Learned estimates of DFT results for materials that may not exist (not calculations):

Formula	Space group	Method	Conduction-band effective mass [m0]
K₂AgRhBr₆	P3̄m1, No. 164	ML-r2SCAN+rVV10	1.01
Si10H16BrCuN4Sn2	C2/c	ML-r2SCAN+rVV10	1.27
KCaLaF₆	Cmcm, No. 63	ML-r2SCAN meta-GGA	17.6
potassium fluoride (KF)	Pbcm, No. 57	ML-r2SCAN+rVV10	0.54
LiWSb2O8	Cmmm	ML-r2SCAN+U	0.62
Cs₄PbFeO₆	Amm2, No. 38	ML-r2SCAN+U	4.4
Ca₂SnSe₄	P2₁/m, No. 11	ML-r2SCAN+rVV10	0.45
Cs₁₆Ti₃Zn₃F₄₀	Imm2, No. 44	ML-r2SCAN meta-GGA	24.0
ZnCrSn₆H₁₁I₅O₄	P1̄, No. 2	ML-r2SCAN+rVV10	1.18
V₆OCl₁₁	Amm2, No. 38	ML-r2SCAN+U	15.8
Cs10Mg3Si2Sb2As10	Fm-3m	ML-r2SCAN+rVV10	1.19
C₈H₁₂ClLi	P1̄, No. 2	ML-r2SCAN+rVV10	3.8
Ga₂NiZrO₆	R3̄, No. 148	ML-r2SCAN meta-GGA	1.64
PdGe₁₁O₂₄	P1̄, No. 2	ML-r2SCAN meta-GGA	1.90
C₁₁H₁₈N₂Cl₂	P1̄, No. 2	ML-r2SCAN+rVV10	6.0
MgMoN₂	R3̄m, No. 166	ML-HSE06 with spin-orbit coupling where it matters, over all directions	0.66
C₂H₅N₄Cl	P2₁, No. 4	ML-r2SCAN+rVV10	5.5
HgGa₂Te₂	P6̄m2, No. 187	ML-r2SCAN meta-GGA	0.243
Cu₂CdCl₆	R3̄, No. 148	ML-r2SCAN+rVV10	9.5
C₉H₇NO₄Zn	C2/c, No. 15	ML-r2SCAN+rVV10	6.7
C₂₀H₁₈B₂P₂O₁₂	P1̄, No. 2	ML-r2SCAN+rVV10	5.5
Cd3AsBr2Cl	P4/mmm	ML-r2SCAN+rVV10	0.191
Ba₁₁H₁₁NOS₂	P1̄, No. 2	ML-r2SCAN+rVV10	1.16
Na₃B₁₂Te₂AuSe₂	P1̄, No. 2	ML-r2SCAN meta-GGA	0.47